Approximate values from a learned model for real and hypothetical materials (not calculations).

* Bi1 C1 Cl1 (F-43m, cubic): ML-r²SCAN vibrational free energy (100 K) 45.1 meV/atom
* Ca3Cd2Ag10Ge5S20 (I-4): ML-r²SCAN vibrational free energy (100 K) 26.1 meV/atom
* Cr1 Ir2 Mn1 (P4/mmm, tetragonal): ML-r²SCAN vibrational free energy (100 K) 29.6 meV/atom
* As2 Cu1 Ga3 Se2 (P-4m2, tetragonal): ML-r²SCAN vibrational free energy (100 K) 26.4 meV/atom
* Po1 Se1 Te1 (P213, cubic): ML-r²SCAN vibrational free energy (100 K) 4.6 meV/atom
* Te2 Y1 (C2/m, monoclinic): ML-r²SCAN vibrational free energy (100 K) 11.7 meV/atom
* Ge2 O6 Si1 (C2/c, monoclinic): ML-r²SCAN vibrational free energy (100 K) 84.9 meV/atom
* Ca2MgAsP (Cmc21): ML-r2SCAN+rVV10 vibrational free energy (100 K) 33.4 meV/atom
* NaBe2P3O10 (C2/c): ML-r²SCAN vibrational free energy (100 K) 103.2 meV/atom
* O3 Sc2 Te1 (Pmn21, orthorhombic): ML-r2SCAN+rVV10 vibrational free energy (100 K) 56.1 meV/atom
* O1 Sc2 Si2 Zn2 (I4/mmm, tetragonal): ML-r²SCAN vibrational free energy (100 K) 41.2 meV/atom
* Bi3 Mo2 S12 Ti1 (Pcca, orthorhombic): ML-r²SCAN vibrational free energy (100 K) 34.4 meV/atom
* F3 La1 (P63/m, hexagonal): ML-r²SCAN vibrational free energy (100 K) 41.3 meV/atom
* Na1 O3 Ta1 (Cmcm, orthorhombic): ML-r²SCAN vibrational free energy (100 K) 59.3 meV/atom
* YPt3 (Pm-3m): ML-r²SCAN vibrational free energy (100 K) 16.6 meV/atom
* Ca2 Hf1 Mo1 O6 (P21/c, monoclinic): ML-r2SCAN+U vibrational free energy (100 K) 59.9 meV/atom
* BeB2C2 (Pnnm): ML-r²SCAN vibrational free energy (100 K) 137.1 meV/atom
* Pd1 Y2 (I4/mmm, tetragonal): ML-r²SCAN vibrational free energy (100 K) 11.9 meV/atom
* SrAg2GeTeS3 (P1): ML-r²SCAN vibrational free energy (100 K) 19.3 meV/atom
* Cu1 Pt1 (Pm-3m, cubic): ML-r²SCAN vibrational free energy (100 K) 20.7 meV/atom
* O6 Sr3 V2 (P-1, triclinic): ML-r2SCAN+U vibrational free energy (100 K) 53.8 meV/atom
* Co1 La2 Ni1 (R3m, rhombohedral): ML-r²SCAN vibrational free energy (100 K) 12.3 meV/atom
* Ca2 N8 O4 Sr1 Ti6 (I222, orthorhombic): ML-r²SCAN vibrational free energy (100 K) 69.1 meV/atom
* Dy1 O8 Ru1 Sr3 (Cc, monoclinic): ML-r²SCAN vibrational free energy (100 K) 52.5 meV/atom